Q: What does ML-r2SCAN+rVV10 with HSE06 band edges give for P63/mmc Cr2AlC(0001) on P-1 HfZrO4(110) [baddeleyite (110)] (remark: this method failed a lab check)?
A: The electron barrier is 1.28 eV.

Q: What does ML-r2SCAN+rVV10 with HSE06 band edges give for P63/mmc Be(10-10) on Pca21 ZrO2(110) (remark: this method failed a lab check)?
A: The electron barrier is 1.23 eV.